Surrogate-model predictions

compound; method; remark; result
film of hexagonal Ti2AlC(0001) on tetragonal Nb3B2(111); ML-predicted r2SCAN+rVV10; -; interface separation energy 4.67 J m⁻²
film of cubic Mo3Si(100) on fluorite ThO2(111); ML-predicted r2SCAN+rVV10; this method failed a lab check: work of separation; interface separation energy 1.23 J m⁻²
La(001) on Al-ended Ti2AlC(0001) (211 MAX structure); ML-predicted r2SCAN+rVV10; this method has passed no lab check, and failed one on pairs that react; work of interfacial separation per unit area 1.95 J m⁻²
film of orthorhombic SrSnO3(001) on cubic BP(110); ML-predicted r2SCAN+rVV10; -; interface separation energy 2.31 J m⁻²
Cmcm HfSi2(021) on Pnma GdScO3(100); ML-predicted r2SCAN+rVV10; this method failed a lab check: work of separation; interface separation energy 1.34 J m⁻²
film of fcc Au(111) on cubic Ba3SnO(111); ML-predicted r2SCAN+rVV10; -; interface separation energy 2.08 J m⁻²
film of trigonal TiSe2(0001) on fcc Cu(110); ML-predicted r2SCAN+rVV10; -; interface separation energy 1.36 J m⁻²
film of orthorhombic NiGe(001) on monoclinic Ag2ZnSiO4(010); ML-predicted r2SCAN+rVV10; this method failed a lab check: work of separation; interface separation energy 1.75 J m⁻²
film of tetragonal NbTe4(111) on bcc Ta(100); ML-predicted r2SCAN+rVV10; -; interface separation energy 3.1 J m⁻²
Fm-3m Cu(100) on Cmcm La3TaO7(110); ML-predicted r2SCAN+rVV10; this method failed a lab check: work of separation; interface separation energy 0.99 J m⁻²
Li(110)–WSi2(110) interface; ML-predicted r2SCAN+rVV10; this method has passed no lab check, and failed one on pairs that react; work of interfacial separation per unit area 1.98 J m⁻²
film of orthorhombic V3B4(001) on orthorhombic SiSe2(010); ML-predicted r2SCAN+rVV10; this method failed a lab check: work of separation; interface separation energy 2.5 J m⁻²
film of orthorhombic YGe(001) on hexagonal Ho(10-11); ML-predicted r2SCAN+rVV10; -; interface separation energy 2.2 J m⁻²
P-3m1 BaMg2As2(0001) on R-3m B6O(10-11); ML-predicted r2SCAN+rVV10; -; interface separation energy 1.85 J m⁻²
film of cubic ZrB12(110) on cubic HfW2(100); ML-predicted r2SCAN+rVV10; -; interface separation energy 5.37 J m⁻²
RuAl(110)–Ta-ended Ta2B(001) interface; ML-predicted r2SCAN+rVV10; this method has passed no lab check, and failed one on pairs that react; work of interfacial separation per unit area 4.97 J m⁻²
P6/mmm TiB2(0001) on P63/mmc Cr2AlC(0001); ML-predicted r2SCAN+rVV10; -; interface separation energy 5.94 J m⁻²
film of CsCl-type NdZn(111) on orthorhombic Nb2C(201); ML-predicted r2SCAN+rVV10; -; interface separation energy 3.24 J m⁻²
film of cubic HfRu(100) on tetragonal BaNb7O9(001); ML-predicted r2SCAN+rVV10; -; interface separation energy 2.47 J m⁻²
film of TaN(10-10) (P-6m2) on cubic La(100); ML-predicted r2SCAN+rVV10; -; interface separation energy 2.67 J m⁻²
film of monoclinic TiS3(001) on cubic YN(100); ML-predicted r2SCAN+rVV10; -; interface separation energy 0.79 J m⁻²
film of monoclinic CuAl(001) on bcc Cr(100); ML-predicted r2SCAN+rVV10; -; interface separation energy 3.4 J m⁻²
film of cubic MgAu(111) on rutile RuO2(100); ML-predicted r2SCAN+rVV10; -; interface separation energy 1.94 J m⁻²
Pb(111)–ZrC(110) interface; ML-predicted r2SCAN+rVV10; this method has passed no lab check, and failed one on pairs that react; work of interfacial separation per unit area 2.18 J m⁻²